hexagonal La9 Mg1 Ru2 (space group P6/mmm)
functional: ML-DFT-r2SCAN
longitudinal sound speed: 2.89 km/s

orthorhombic Ag2 Hg1 Se2 Sn1 Te2 (space group Fmm2)
functional: ML-r2SCAN+rVV10
longitudinal sound speed: 3.04 km/s

monoclinic In3 O6 W1 (space group P2/c)
functional: ML-r2SCAN+rVV10
longitudinal sound speed: 5.44 km/s

BaLaPd8B2 (space group P6/mmm)
functional: ML-DFT-r2SCAN
longitudinal sound speed: 4.56 km/s

orthorhombic Al3 Au1 Sc2 (space group Pmmm)
functional: ML-DFT-r2SCAN
longitudinal sound speed: 5.81 km/s

cubic In7 La1 (space group Fm-3m)
functional: ML-DFT-r2SCAN
longitudinal sound speed: 3.07 km/s

tetragonal Ag1 Se8 Ta2 (space group I422)
functional: ML-r2SCAN+rVV10
longitudinal sound speed: 2.95 km/s

YNi2Ga2 (space group P4/nmm)
functional: ML-DFT-r2SCAN
longitudinal sound speed: 4.80 km/s

tetragonal Ca4 Ir1 (space group I41/amd)
functional: ML-DFT-r2SCAN
longitudinal sound speed: 3.83 km/s

monoclinic Co4 Ge2 Pt1 Rh1 Zn4 (space group C2/m)
functional: ML-DFT-r2SCAN
longitudinal sound speed: 4.96 km/s

tetragonal Al1 As2 Ni7 (space group I4/mmm)
functional: ML-DFT-r2SCAN
longitudinal sound speed: 5.87 km/s

tetragonal C1 Co1 Fe1 Sc2 (space group P4/mmm)
functional: ML-DFT-r2SCAN
longitudinal sound speed: 6.64 km/s